Calculated results with some random noise added

GaN (space group P63mc), Sn migration by the vacancy mechanism, wurtzite, on Ga's site, paired with a vacancy of Ga, charge -2; approximate r²SCAN; migration energy barrier Em parallel to the (0 0 1) plane: 2.34 eV
zinc-blende BAs, diffusion of interstitial manganese, 1+ charge state, unpaired electrons: 4; approximate r²SCAN; ΔEm for 3D migration: 1.69 eV
wurtzite ZnO, diffusion of interstitial copper, 1+ charge state; approximate r²SCAN; migration energy barrier Em parallel to the (0 0 1) plane: 0.33 eV
diamond-cubic Si, diffusion of interstitial arsenic, 1- charge state; approximate r²SCAN; ΔEm for 3D migration: 0.55 eV
rock-salt MgO, diffusion of interstitial boron, 1- charge state, unpaired electrons: 2; approximate r²SCAN; ΔEm for 3D migration: 2.95 eV
ordered zinc-blende Si0.5Ge0.5, diffusion of interstitial phosphorus, 1- charge state; approximate r²SCAN; ΔEm for 3D migration: 0.72 eV
GeO2 (space group P3121), Fe migration by the interstitial mechanism, α-quartz, charge +3, unpaired electrons: 5; approximate r²SCAN; Em along [0 0 1]: 0.23 eV
fcc Rh, diffusion of rhodium-site gallium via rhodium vacancies; approximate r²SCAN; ΔEm for 3D migration: 1.56 eV
zinc-blende AlAs, diffusion of interstitial indium, 3+ charge state; approximate r²SCAN; ΔEm for 3D migration: 1.66 eV
GaP (space group F-43m), Al migration by the interstitial mechanism, zinc-blende, charge +1; approximate HSE06; ΔEm for 3D migration: 1.39 eV
bcc W, diffusion of tungsten-site zinc via tungsten vacancies; approximate r²SCAN; ΔEm for 3D migration: 2.5 eV
YOF (space group R-3m), Hf migration by the interstitial mechanism, rhombohedral, charge +2, unpaired electrons: 2; approximate r²SCAN (remark: If the spin changes on the way, to 0 unpaired electrons, the barrier in r2SCAN could be as low as 3.91 eV); migration energy barrier Em parallel to the (0 0 1) plane: 3.51 eV
rhombohedral AlLaO3, diffusion of interstitial antimony, 3+ charge state; approximate HSE06; ΔEm for 3D migration: 1.8 eV
zircon-type ZrSiO4, diffusion of interstitial indium, 3+ charge state; approximate HSE06; Em along [0 0 1]: 0.62 eV
zinc-blende ZnS, diffusion of interstitial oxygen, neutral charge state; approximate HSE06; ΔEm for 3D migration: 2.07 eV
SiC (space group F-43m), N migration by the interstitial mechanism, 3C, charge 0, unpaired electrons: 1; approximate HSE06; ΔEm for 3D migration: 2 eV
fcc Au, diffusion of gold-site tin via gold vacancies; approximate r²SCAN; ΔEm for 3D migration: 0.15 eV
diamond-cubic Ge, diffusion of interstitial iron, neutral charge state, unpaired electrons: 2; approximate r²SCAN (remark: The search reached its limit of time before it had tried every likely hop, so a lower path is likelier than usual; By the program's test, r2SCAN's top is a crossing of two electronic states, and not a smooth saddle); ΔEm for 3D migration: 0.09 eV
β-Ga2O3, diffusion of gallium-site zinc via gallium vacancies, 4- charge state; approximate r²SCAN (remark: The guest and the vacancy have formal charges of one sign, so they may repel, and be kept together only by the definition); Em along [0 0 1]: 1.89 eV
garnet Al5Y3O12, diffusion of interstitial helium, neutral charge state; approximate r²SCAN; Em along [1 -1 1]: 1.02 eV
zircon-type HfSiO4, diffusion of interstitial indium, 3+ charge state; approximate r²SCAN; Em along [0 0 1]: 0.63 eV
BN (space group P63/mmc), Ag migration by the interstitial mechanism, hexagonal, charge 0, unpaired electrons: 1; approximate r²SCAN; migration energy barrier Em parallel to the (0 0 1) plane: 0.1 eV
HfZrO4 (space group Pc), Au migration by the interstitial mechanism, ordered ferroelectric, charge -1; approximate r²SCAN (remark: In r2SCAN a form with the displaced host atom further from the guest, or the host further rearranged, lies up to 0.1 eV below the lowest compact form); Em along [1 0 0]: 1.36 eV
θ-Al2O3, diffusion of interstitial silver, 1+ charge state; approximate r²SCAN (remark: The lowest form's or the saddle's largest moves, in the smaller cell and then in HSE06, add up to over 0.8 Å, so HSE06's value is less sure); Em along [0 1 0]: 0.22 eV